Neural-network predictions for materials that may not exist (not first-principles results).

| Formula | Symmetry | Case | Functional | E_surf [J m-2] |
|---|---|---|---|---|
| Bi2MgO6 | P42/mnm | (110) surface | ML-r2SCAN | 1.0 |
| cubic Co₂NbAg intermetallic | Fm-3m, no. 225 | (111) facet | ML-r2SCAN | 2.1 |